Estimates from a network trained on simulations for materials that may not exist (not calculations)

According to ML-HSE06+SOC, In0.375Al0.1875Ga0.4375As/AlP on InP(001) (remark: this method failed a lab check) has a CBM of the second layer relative to the first layer of 0.01 eV.

At the ML-HSE06+SOC level, the AlN/In$_{0.0625}$Ga$_{0.9375}$As$_{0.75}$Sb$_{0.25}$ heterojunction, strained to CdTe (001) (remark: this method failed a lab check) shows a CBM of the second layer relative to the first layer of -1.22 eV.

According to ML-HSE06+SOC, In0.6875Ga0.3125As0.75P0.25/In0.875Ga0.125As on InP(001) (remark: this method failed a lab check) has a CBM of the second layer relative to the first layer of -0.18 eV.

According to ML-HSE06+SOC, the AlAs$_{1-x}$Sb$_{x}$ (x = 0.4375)/In$_{0.5625}$Al$_{0.4375}$As$_{0.875}$P$_{0.125}$ heterojunction, strained to GaSb (001) (remark: this method failed a lab check) has a CBM of the second layer relative to the first layer of -0.42 eV.

At the ML-HSE06+SOC level, the In$_{0.375}$Al$_{0.4375}$Ga$_{0.1875}$As/AlAs$_{1-x}$Sb$_{x}$ (x = 0.5) heterojunction, strained to GaSb (001) (remark: this method failed a lab check) shows a CBM of the second layer relative to the first layer of 0.53 eV.

According to ML-HSE06+SOC, the In$_{x}$Al$_{1-x}$Sb (x = 0.0625)/AlAs heterojunction, strained to In$_{0.6875}$Al$_{0.3125}$As (110) (remark: this method failed a lab check) has a CBM of the second layer relative to the first layer of -0.12 eV.

At the ML-HSE06+SOC level, the GaAs$_{1-x}$Sb$_{x}$ (x = 0.3125)/In$_{x}$Ga$_{1-x}$P (x = 0.875) heterojunction, strained to In$_{0.75}$Al$_{0.25}$As (001) (remark: this method failed a lab check) shows a CBM of the second layer relative to the first layer of 0.09 eV.

At the ML-HSE06+SOC level, In0.375Ga0.625As0.8125Sb0.1875/Al0.75Ga0.25As0.5625Sb0.4375 on InAs(001) (remark: this method failed a lab check) shows a CBM of the second layer relative to the first layer of 0.92 eV.

According to ML-HSE06+SOC, the In$_{x}$Ga$_{1-x}$As (x = 0.875)/Hg$_{0.0625}$Zn$_{0.1875}$Cd$_{0.75}$S heterojunction, strained to Ge (110) (remark: this method failed a lab check) has a CBM of the second layer relative to the first layer of 0.07 eV.

At the ML-HSE06+SOC level, the In$_{0.5}$Al$_{0.1875}$Ga$_{0.3125}$P/GaAs$_{1-x}$P$_{x}$ (x = 0.375) heterojunction, strained to GaAs (110) (remark: this method failed a lab check) shows a CBM of the second layer relative to the first layer of -0.15 eV.

At the ML-HSE06+SOC level, the In$_{x}$Ga$_{1-x}$As (x = 0.5)/In$_{x}$Al$_{1-x}$As (x = 0.1875) heterojunction, strained to InP (001) (remark: this method failed a lab check) shows a CBM of the second layer relative to the first layer of 0.75 eV.

According to ML-HSE06+SOC, the GaP$_{1-x}$Sb$_{x}$ (x = 0.0625)/Al$_{x}$Ga$_{1-x}$As (x = 0.625) heterojunction, strained to InP (001) (remark: this method failed a lab check) has a CBM of the second layer relative to the first layer of 0.37 eV.

At the ML-HSE06+SOC level, Si0.75Ge0.25/Si0.25Ge0.71875Sn0.03125 on ZnSe(001) (remark: this method failed a lab check) shows a CBM of the second layer relative to the first layer of 0.48 eV.

At the ML-HSE06+SOC level, the In$_{0.5}$Ga$_{0.5}$As$_{0.3125}$P$_{0.6875}$/In$_{x}$Ga$_{1-x}$Sb (x = 0.5625) heterojunction, strained to In$_{0.5625}$Ga$_{0.4375}$Sb (110) (remark: this method failed a lab check) shows a CBM of the second layer relative to the first layer of 0.80 eV.

At the ML-HSE06+SOC level, the GaSb/In$_{0.9375}$Ga$_{0.0625}$As$_{0.375}$P$_{0.625}$ heterojunction, strained to In$_{0.25}$Ga$_{0.75}$As (001) (remark: this method failed a lab check) shows a CBM of the second layer relative to the first layer of -0.62 eV.

According to ML-HSE06+SOC, the Al$_{0.375}$Ga$_{0.625}$As$_{0.25}$Sb$_{0.75}$/In$_{x}$Ga$_{1-x}$Sb (x = 0.3125) heterojunction, strained to AlAs (001) (remark: this method failed a lab check) has a CBM of the second layer relative to the first layer of -0.26 eV.

According to ML-HSE06+SOC, the In$_{0.1875}$Al$_{0.5625}$Ga$_{0.25}$Sb/GaP$_{1-x}$Sb$_{x}$ (x = 0.75) heterojunction, strained to GaAs (001) (remark: this method failed a lab check) has a CBM of the second layer relative to the first layer of 0.23 eV.

At the ML-HSE06+SOC level, the Al$_{x}$Ga$_{1-x}$N (x = 0.125)/Mg$_{0.1875}$Cd$_{0.25}$Zn$_{0.5625}$O heterojunction, strained to ZnO (0001) (remark: this method failed a lab check) shows a CBM of the second layer relative to the first layer of -0.77 eV.

According to ML-HSE06+SOC, the In$_{0.875}$Ga$_{0.125}$As$_{0.4375}$P$_{0.5625}$/In$_{x}$Al$_{1-x}$P (x = 0.25) heterojunction, strained to GaAs (001) (remark: this method failed a lab check) has a CBM of the second layer relative to the first layer of 0.29 eV.

At the ML-HSE06+SOC level, the In$_{0.625}$Al$_{0.375}$As$_{0.8125}$P$_{0.1875}$/InP heterojunction, strained to Zn$_{0.375}$Cd$_{0.625}$Se (001) (remark: this method failed a lab check) shows a CBM of the second layer relative to the first layer of -0.13 eV.

According to ML-HSE06+SOC, the In$_{x}$Al$_{1-x}$As (x = 0.25)/In$_{0.5625}$Al$_{0.1875}$Ga$_{0.25}$As heterojunction, strained to GaAs (001) (remark: this method failed a lab check) has a CBM of the second layer relative to the first layer of -0.44 eV.

According to ML-HSE06+SOC, the In$_{x}$Al$_{1-x}$As (x = 0.4375)/In$_{0.375}$Ga$_{0.625}$As$_{0.9375}$Sb$_{0.0625}$ heterojunction, strained to GaAs (110) (remark: this method failed a lab check) has a CBM of the second layer relative to the first layer of -0.35 eV.

At the ML-HSE06+SOC level, the In$_{0.3125}$Ga$_{0.6875}$As$_{0.75}$P$_{0.25}$/ZnSe heterojunction, strained to GaAs (110) (remark: this method failed a lab check) shows a CBM of the second layer relative to the first layer of 0.18 eV.

According to ML-HSE06+SOC, In0.125Ga0.875As/Al0.125Ga0.875As0.75P0.25 on GaAs(001) (remark: this method failed a lab check) has a CBM of the second layer relative to the first layer of 0.35 eV.